Surrogate-model predictions

Q: What does estimated r²SCAN give for Ti_{i} migration in 3C-SiC (2+ charge state)?
A: The migration barrier is 2.37 eV.

Q: What does estimated r²SCAN give for Ru_{i} migration in ordered zinc-blende In0.5Ga0.5As (neutral charge state)?
A: The migration barrier is 0.6 eV.

Q: What does ML-HSE give for W migration by the interstitial mechanism in Si (Fd-3m) (diamond-cubic, charge 0)?
A: The migration barrier is 2.03 eV.

Q: What does ML-predicted r²SCAN give for Au_{i} migration in rutile TiO2 (2+ charge state)?
A: The migration barrier is 0.73 eV.

Task: estimate the ML-r²SCAN result for Ge_{i} migration in bixbyite In2O3 (4+ charge state).
Answer: migration barrier 1.5 eV

Q: What does ML-predicted HSE give for I migration by the vacancy mechanism in BN (F-43m) (zinc-blende, on N's site, paired with a vacancy of N, charge -1)?
A: The migration barrier is 6.47 eV.

Task: estimate the surrogate HSE result for F_{i} migration in orthorhombic Si2N2O (1+ charge state).
Answer: migration barrier 1.82 eV

Task: estimate the ML-estimated r²SCAN result for Ta_{i} migration in bixbyite Sc2O3 (2+ charge state).
Answer: migration barrier 2.44 eV

Q: What does surrogate r²SCAN give for migration of the Mo_{Cd}–V_{Cd} pair in CdTe (2+ charge state)?
A: The migration barrier is 1.72 eV.

Q: What does surrogate HSE give for Se migration by the vacancy mechanism in Al2O3 (C2/m) (θ-phase, on O's site, paired with a vacancy of O, charge +2)?
A: The migration barrier is 2.68 eV.

Task: estimate the ML-predicted r²SCAN result for migration of the As_{S}–V_{S} pair in zinc-blende ZnS (1+ charge state).
Answer: migration barrier 1.85 eV

Task: estimate the ML-r²SCAN result for Ti migration by the interstitial mechanism in Si3N4 (P63/m) (β-phase, charge +4).
Answer: migration barrier 0.5 eV